Approximate values from a learned model for known or invented materials.

Calculations on AgCdAlTe3 (space group C2221) with ML-HSE06 yield a predicted band gap of 1.84 eV.
With ML-HSE06, we obtain for K4FeTe3 (space group C2/m) a predicted band gap of 2.36 eV.